# Machine-learning estimates for possibly hypothetical materials (not calculations)

Within ML-r²SCAN+rVV10, the Au–Ge antisite pair in Au2GeSe3 in Cmc21, No. 36 (charge: 0) is found to have an energy cost of swapping two nearby atoms of 1.75 eV. Within ML-r2SCAN, the Al–Ta antisite pair in Al2Pd9Ta in P4/mmm, No. 123 (charge: 0) is found to have an energy cost of swapping two nearby atoms of 0.11 eV. Within ML-r2SCAN, P and Al on each other's sites in AlPO4 in I-42m (charge: 0) is found to have an energy cost of swapping two nearby atoms of 3.06 eV. Within ML-r²SCAN+U, the V–Ba antisite pair in VBa2O3F in Pmmn, No. 59 (charge: 0) is found to have an energy cost of swapping two nearby atoms of 4.71 eV. The Au–K antisite pair in KAuI4O12 in C2, No. 5 (charge: 0) was studied in ML-r2SCAN, where its energy cost of swapping two nearby atoms equals 2.67 eV. The Ca–As antisite pair in Ca2Ba2As2O in I4/mmm, No. 139 (charge: 0) was studied in ML-r2SCAN, where its energy cost of swapping two nearby atoms equals 6.45 eV. The Mn–Nb antisite pair in Nb3MnSe6 in P6322, No. 182 (charge: 0) was studied in ML-r2SCAN, where its energy cost of swapping two nearby atoms equals 1.80 eV. Within ML-r²SCAN+rVV10, the Ga–Se antisite pair in GaInSe3S2 in Cc, No. 9 (charge: 0) is found to have an energy cost of swapping two nearby atoms of 2.73 eV. Ga and Ru on each other's sites in LaRu2Ga2B in P4/mmm (charge: 0) was studied in ML-r2SCAN, where its energy cost of swapping two nearby atoms equals 2.87 eV. Within ML-r2SCAN, the Mo–Y antisite pair in MoY2O6 in P2/c, No. 13 (charge: 0) is found to have an energy cost of swapping two nearby atoms of 2.34 eV. The Mn–Si antisite pair in Mn2SiSe3 in Cmc21, No. 36 (charge: 0) was studied in ML-r2SCAN, where its energy cost of swapping two nearby atoms equals 1.75 eV. Within ML-r2SCAN, Ge and Ba on each other's sites in Ba3Ge4 in Immm (charge: 0) is found to have an energy cost of swapping two nearby atoms of 3.51 eV. The Hg–Rh antisite pair in Hg2Rh in P4/mmm, No. 123 (charge: 0) was studied in ML-r2SCAN, where its energy cost of swapping two nearby atoms equals 1.66 eV. The Sn–Rh antisite pair in Sn3RhMg3 in P63/mmc, No. 194 (charge: 0) was studied in ML-r2SCAN, where its energy cost of swapping two nearby atoms equals 1.72 eV. The In–Mg antisite pair in InRu2Mg in Fm-3m, No. 225 (charge: 0) was studied in ML-r2SCAN, where its energy cost of swapping two nearby atoms equals 0.16 eV. Within ML-r2SCAN, the In–W antisite pair in WPd9InHf in P1, No. 1 (charge: 0) is found to have an energy cost of swapping two nearby atoms of 0.00 eV. The Ba–Sn antisite pair in SnBa3Ge3Se in C2/m, No. 12 (charge: 0) was studied in ML-r²SCAN+rVV10, where its energy cost of swapping two nearby atoms equals 2.21 eV. Within ML-r2SCAN, the As–Sc antisite pair in Sc4As3N in P-43m, No. 215 (charge: 0) is found to have an energy cost of swapping two nearby atoms of 5.46 eV. The Ir–In antisite pair in InIr2La in Pmma, No. 51 (charge: 0) was studied in ML-r2SCAN, where its energy cost of swapping two nearby atoms equals 1.50 eV. Within ML-r2SCAN, the Bi–Si antisite pair in sillenite-type bismuth silicon oxide (charge: 0) is found to have an energy cost of swapping two nearby atoms of 1.89 eV. Se and Ti on each other's sites in Ti7Se4 in C2/m (charge: 0) was studied in ML-r2SCAN, where its energy cost of swapping two nearby atoms equals 3.62 eV. Within ML-r2SCAN, Cu and Fe on each other's sites in Cu2FeGeO4 in I-42m (charge: 0) is found to have an energy cost of swapping two nearby atoms of 0.32 eV. Within ML-r2SCAN, the La–Ni antisite pair in NiLa3 in Pnma, No. 62 (charge: 0) is found to have an energy cost of swapping two nearby atoms of 2.70 eV. Within ML-r2SCAN, the Pd–Au antisite pair in AuPd3Mg2 in Cmmm, No. 65 (charge: 0) is found to have an energy cost of swapping two nearby atoms of 0.26 eV.